Surrogate-model predictions

crystal	theory	remark	work of separation [J/m²]
BeSe(100) (F-43m) with a LiGa(111) (Fd-3m) overlayer	ML-r2SCAN+rVV10	this method failed a lab check: work of separation	1
TiRe(110) (Pm-3m) with a Co(10-10) (P6_3/mmc) overlayer	ML-r2SCAN+rVV10	-	4.8
Re(0001)/pseudobrookite-type Ta3N5(011) interface	ML-r2SCAN+rVV10	this method failed its lab check	2.1
Mg(0001) on HfO2(001) (tetragonal zirconia structure)	ML-r2SCAN+rVV10	this method failed a lab check: a work of adhesion's change between two substrates	0.9
NiWO4(120) (P2/c) with a SrMoO4(001) (I4_1/a) overlayer	ML-r2SCAN+rVV10	-	0.8
Re(10-10) (P6_3/mmc) with a Nb3Se4(11-20) (P6_3/m) overlayer	ML-r2SCAN+rVV10	-	2.1
K3Sb(0001) (P6_3/mmc) with a Ti2C(111) (Fd-3m) overlayer	ML-r2SCAN+rVV10	this method failed a lab check: work of separation	0.8
Mg2Sn(110) (Fm-3m) with a Nb5Se4(100) (I4/m) overlayer	ML-r2SCAN+rVV10	this method failed a lab check: work of separation	0.5
I4/mmm ZrAl3(101) on P63/mmc Hf3Al3C5(0001)	ML-r2SCAN+rVV10	-	2.6
Nb5Ge3(110) (I4/mcm) with a CoSi2(110) (Fm-3m) overlayer	ML-r2SCAN+rVV10	-	4.3
Th(111) (Fm-3m) with a Hf3Si2(100) (P4/mbm) overlayer	ML-r2SCAN+rVV10	-	2.7
I4/mmm TaNi2(110) on P-3m1 CaI2(0001)	ML-r2SCAN+rVV10	this method failed a lab check: work of separation	0.4